Estimates for ideal, clean interfaces

| crystal | theory | remark | result |
|---|---|---|---|
| YNi₂(100) [Fd3̄m] grown on ZrPtGe(100) [Pnma] | ML-estimated r2SCAN+rVV10 | - | separation work 3.42 J/m^2 |
| ErSb(100) [Fm3̄m] grown on TaTe₄(100) [P4/mcc] | ML-estimated r2SCAN+rVV10 | - | separation work 0.55 J/m^2 |
| TaRu(101) [P4/mmm] grown on PbTe(100) [Fm3̄m] | ML-estimated r2SCAN+rVV10 | this method failed a lab check: work of separation | separation work 1.96 J/m^2 |
| Pnma SnSe(100) on R-3c InF3(01-12) | ML-estimated r2SCAN+rVV10 | - | separation work 0.27 J/m^2 |
| Pmc21 AlGaN2(110) [wurtzite (10-10)] on Pna21 ZnGeN2(100) | ML-estimated r2SCAN+rVV10 | - | separation work 4.08 J/m^2 |
| AlGaAs₂(001) [P4̄m2] [zincblende (100)] grown on LaOF(001) [P4/nmm] | ML-estimated r2SCAN+rVV10 | - | separation work 0.94 J/m^2 |
| CuTe(001) [Pmmn] grown on Ag₂BaGeS₄(110) [I4̄2m] | ML-estimated r2SCAN+rVV10 | this method failed a lab check: work of separation | separation work 0.46 J/m^2 |
| NiB(111) [Cmcm] grown on Ta₂Si(101) [I4/mcm] | ML-estimated r2SCAN+rVV10 | - | separation work 4.32 J/m^2 |
| RuGe(100) [P2₁3] grown on Ca₄Bi₂O(001) [I4/mmm] | ML-estimated r2SCAN+rVV10 | - | separation work 1.91 J/m^2 |
| NbP(101) [I4₁md] grown on Ge(110) [Fd3̄m] | ML-estimated r2SCAN+rVV10 | this method failed a lab check: work of separation | separation work 2.06 J/m^2 |
| Nb₅Te₄(100) [I4/m] grown on PdTe(101̄0) [P6₃/mmc] | ML-estimated r2SCAN+rVV10 | - | separation work 0.82 J/m^2 |
| I4/mcm V5Si3(100) on I4/mcm Zr2Ni(211) | ML-estimated r2SCAN+rVV10 | - | separation work 4.19 J/m^2 |
| P-3m1 HfS2(0001) on I-42m Cu2HgGeS4(110) | ML-estimated r2SCAN+rVV10 | - | separation work 0.24 J/m^2 |
| Cmcm YSi(111) on Pnma Cr3C2(100) | ML-estimated r2SCAN+rVV10 | - | separation work 3.22 J/m^2 |
| TiN(001) on LaGaO3(100) (orthorhombic perovskite structure) | ML-estimated r2SCAN+rVV10 | this method failed a lab check: a work of adhesion's change between two substrates | ideal work of separation (W_sep) 1.79 J/m^2 |
| Pca21 ZrO2(100) on I41/amd ThSiO4(110) | ML-estimated r2SCAN+rVV10 | - | separation work 1.76 J/m^2 |